Estimates, from a fitted model

Columns: ML-estimated compression modulus [gigapascals]; ML-estimated volume per atom [Å³/atom]; ML-estimated thermal conductivity κ [W/(m K)]; ML-estimated formation enthalpy [eV/atom]; ML-estimated Young modulus [GPa]
Bi10Fe3 50 26.5 4.69 0.10 52
MoO0.06Se1.94 46 20.0 23.8 -0.81 81
LaFeAsO0.97F0.03 90 17.72 3.46 -2.01 112
Ga0.8Al0.2 62 18.65 52 -0.05 76
HoRbF4 49 16.88 2.21 -3.97 58
Ir7O3 300 12.62 32.2 -0.07 276
Fe3Be2Cs3F16 26 16.35 1.76 -2.97 38.8
Ni3ScSbGe3P6 110 16.70 8.9 -0.46 153
InSbF6 19 15.61 1.16 -2.40 27.7
PdFe8 150 12.53 45.4 -0.02 182
Mg0.57Mn0.43Cr2O4 (#227) 200 10.51 6.7 -2.50 194
ReBaF9 25 14.64 0.97 -2.72 34.5
Ag6GeO8Se 80 14.34 1.15 -0.68 56
Cd2O3 (#164) 120 13.10 4.88 -0.93 95
ZnCdS4N4 25 19.47 1.86 0.18 32.4
Gd2CaNa2Se5 42 26.1 1.56 -1.94 59